Mo2SeS3 (Pm), neutral S vacancy, S-rich by ML-r2SCAN+rVV10 -> E_f 3.08 eV
Sn₆SbTe₃Se₂ (C2/m) by ML-r2SCAN+rVV10 -> plasma energy 3.71 eV